Cu3BO6 (No. 206) by ML-r2SCAN => estimated bandgap energy 0.21 eV